# Surrogate-model predictions for materials that may not exist (not first-principles results)

Q: What does ML-r2SCAN with HSE06's shift give for Te$_{0.7}$Ga$_{0.22}$Si$_{0.08}$ glass (remark: a learned potential made the glass; this method failed a lab check)?
A: The predicted Tauc optical gap is 0.84 eV.

Q: What does ML-r2SCAN+rVV10 give for the ZrSiS/1L MoSi$_2$N$_4$ contact?
A: The unrelaxed interfacial cleavage energy is 0.32 J m-2.

Task: estimate the ML-r2SCAN with HSE06's shift result for Si$_{0.71}$Ta$_{0.16}$Hf$_{0.13}$O$_{2.08}$ glass (remark: a learned potential made the glass; this method failed a lab check).
Answer: predicted Tauc optical gap 5.46 eV

Q: What does ML-DFT-r2SCAN give for Sc3Mg2Ga4 in C2/m?
A: The free-carrier plasma frequency is 3.40 eV.

Q: What does ML-r2SCAN+rVV10 give for hafnium lutetium oxynitride glass (Hf$_{0.73}$Lu$_{0.27}$O$_{1.427}$N$_{0.292}$) (remark: a learned potential made the glass)?
A: The Young's modulus E is 145 GPa.

Task: estimate the ML-r2SCAN+rVV10 result for Ba$_4$YNi$_3$Sb$_2$Pd in P$\bar{6}$m2.
Answer: incompressibility 45.1 GPa

Task: estimate the ML-DFT-r2SCAN result for the Cr$_3$Mn/amorphous HfSiO$_4$ interface, with 7 interfacial O atoms per nm² (remark: a learned potential made the glass; this method failed a lab check).
Answer: eWF 4.94 eV

Q: What does ML-DFT-HSE06 give for Ti$_2$MnPtSn$_2$ in Pm?
A: The predicted energy band gap is 0.38 eV.

Task: estimate the ML-r2SCAN on a learned potential's paths result for Ag migration by the interstitial mechanism in AgAuIF6 in C2/c (path: the easiest).
Answer: migration barrier 0.20 eV

Q: What does ML-DFT-r2SCAN give for Tb$_5$Sc$_3$O$_{12}$ in R$\bar{3}$?
A: The shear modulus μ is 68 GPa.

Q: What does ML-r2SCAN with hybrid band edges give for amorphous Mg$_2$Ga$_2$O$_5$/GaSb (remark: a learned potential made the glass; this method failed a lab check)?
A: The conduction band offset ΔE$_c$ (positive if lower in GaSb) is 0.87 eV.

Task: estimate the ML-r2SCAN+rVV10 with HSE06 band edges result for P63/mmc Cr2AlC(0001) on Fm-3m Mg2Si(111) (remark: this method failed a lab check).
Answer: Φ$_{Bn}$ -0.14 eV

Task: estimate the ML-r2SCAN+D3 result for Te$_{0.53}$S$_{0.19}$Sc$_{0.14}$As$_{0.07}$P$_{0.07}$ glass (remark: a learned potential made the glass).
Answer: predicted band gap excluding tail states 1.19 eV

Task: estimate the ML-DFT-HSE06 result for LiLaScTaO$_6$ in P2$_1$.
Answer: predicted energy band gap 5.75 eV

Task: estimate the ML-r2SCAN+rVV10 result for the Bi_La + La_Bi antisite pair in La$_{16}$Tl$_9$Bi$_3$ in P4$_2$/nmc (charge: 0).
Answer: close anti-site pair energy 2.14 eV

Q: What does an ML model of a dielectric-dependent hybrid + SOC give for the PbHf$_{0.25}$Ti$_{0.75}$O$_3$/SrSnO$_3$ heterojunction, strained to KTaO$_3$ (001) (remark: this method failed a lab check)?
A: The conduction band offset ΔE$_c$ (positive if lower in PbHf$_{0.25}$Ti$_{0.75}$O$_3$) is 0.39 eV.